Machine-learning estimates, not calculations

surrogate HSE06 predicts that Nb occupying one Al site and the Be interstitial side by side in α-Al2O3 (remark: shallow levels aren't counted) has a E_C − ε(-1/-2) of 0.45 eV.
ML-estimated HSE06 gives N at a site normally held by O next to one Sr atom in place of a host Si atom in alpha-quartz SiO2 (space group P3221) a binding energy associated with N_O(-1) + Sr_Si(-2) → N_O–Sr_Si(-3) of -1.85 eV.
ML-predicted HSE06 gives H at an interstitial site with a single Si atom replacing O as its nearest neighbour in monoclinic HfO2 a binding energy (positive if they attract) (Si_O(+4) + H_i(+1) → Si_O–H_i(+5)) of -0.24 eV.
surrogate HSE06 predicts that Hf on In's site next to Se on O's site in bixbyite In2O3 (space group Ia-3) has a binding energy of the pair in charge state +7 of -1.7 eV.